Neural-network predictions for materials that may not exist.

ML-r2SCAN meta-GGA predicts that BaSr3Cr4O16 in P-43n (T/K = 300) has an isochoric heat capacity of 2.1 MJ/(m³ K).
ML-r2SCAN meta-GGA gives ordered Ti0.3Zr0.7O2 in Cmmm (T/K = 300) an isochoric heat capacity of 2.7 MJ/(m³ K).
ML-r2SCAN meta-GGA predicts that protoenstatite (MgSiO3) (T/K = 300) has an isochoric heat capacity of 2.5 MJ/(m³ K).
ML-r2SCAN meta-GGA gives Na4HoH3F10 in Pca2_1 (T/K = 300) an isochoric heat capacity of 2.7 MJ/(m³ K).
ML-r2SCAN+rVV10 predicts that AgGaHgYS4 in I-4 (T/K = 300) has an isochoric heat capacity of 1.7 MJ/(m³ K).
ML-r2SCAN+U gives PdCrTaO6 in R3 (T/K = 300) an isochoric heat capacity of 2.8 MJ/(m³ K).
ML-r2SCAN+rVV10 gives AgBiS2 in Pnma (at 300 K) an isochoric heat capacity of 1.6 MJ/(m³ K).
ML-r2SCAN+U gives Rb2NiW2O8 in P-1 (T/K = 300) an isochoric heat capacity of 2.0 MJ/(m³ K).